Estimates, from a fitted model

For each compound: ML-estimated thermal expansion coefficient [10⁻⁶/K]; ML-estimated thermal conductivity [W/(m K)]; ML-estimated formation enthalpy [eV/atom]; ML-estimated volume per atom [Å³]; ML-estimated melting point [K]
LaCr0.5Mg0.5O3 = 10.4 3.3 -3.24 11.83 2184
FeSc2Se4 (space group Fd-3m) = 9.0 2.4 -1.44 23.6 1631
Re0.75Nb0.25O3 = 11.8 5.4 -1.86 15.39 1084
Te19Se15 = 27.8 1.5 -0.02 30.0 615
La0.99Lu0.01 = 6.4 11 -0.03 37.5 1191
Dy2.9Ba0.1GaO6 = 9.5 3.0 -3.51 13.60 2301
CoAuPdGe = 13.7 12 -0.19 14.24 1195
RbNaV2O6 = 21.2 1.7 -2.42 15.88 894
RbYb(TeO4)2 = 10.3 3.2 -1.95 14.69 1488
Cr2O6Se = 6.9 11 -1.67 10.08 1557
B4Ti3S12 = 15.5 2.7 -0.94 19.46 954
Mo2O6Te = 13.4 2.8 -1.70 14.71 951
Hf0.79Ta0.21C0.94 = 7.3 34 -1.04 12.34 4040
YRh3B0.2C0.8 = 8.8 5.9 -0.60 14.10 1767
GdCa3H3O6 = 11.4 2.9 -2.66 12.17 1456
ErYb2BrO4 = 9.9 3.2 -3.54 15.64 2211